Estimates, from a fitted model

Columns: ML-estimated Young modulus [gigapascals]; ML-estimated bulk modulus [GPa]; ML-estimated highest optical phonon frequency [meV]
MoO0.0097N0.9603: 480 348 69.5
La0.94Tb0.06Ru2As2: 150 93 34.4
K2Ta3H27N8: 27 19.1 371
La4In7Ga6: 80 63 22.6
Cu2Ga0.09Ge0.91Se3: 55 47.6 35.5
Sc2Ga: 110 77 32.9
TaCr2PSe8: 51 35.9 53.7
B6Ru23: 340 312 63.8
Sm2SiTe5: 55 43.1 41.1
In3O2: 76 62 55.2
Co2Ru4NiO4: 180 222 69.4
Ti0.95In0.05: 120 105 32.6
V5Pd3: 180 190 38.1
Gd2SrGa2S7 [I4/mmm]: 71 62 48.5
Hf2NO: 320 244 66.0
WNbV: 180 238 39.2
Ni4C: 190 211 85.3
NiNb3Sn: 190 174 34.9
NbN0.0964C0.8676: 450 291 85.9
Pt0.75Rh0.25: 220 265 24.4
LiTmSi: 120 66 46.2
Ti0.6Zr0.4B2: 551 241 106
Dy3VO7: 180 141 104
YbAsN2O9: 41 28.7 190
BPd5: 150 186 63.5
Ba0.42Co4Sb4.2Sn7.8: 130 91 29.4
cobalt diboride: 340 255 110
Ta3Sn0.72Si1.28: 260 199 54.3
cerium monocarbide [Fm-3m, #225]: 110 92 72.8
VCoO4: 140 85 114
Pr2WO6: 150 131 105
Zr0.2Nb0.8B2: 537 272 102